# Surrogate-model predictions for real and hypothetical materials

ML-r2SCAN run on ordered Cd0.125Hg0.875Cu2SiTe2Se2 (Pm) finished: static dielectric constant κ = 15.4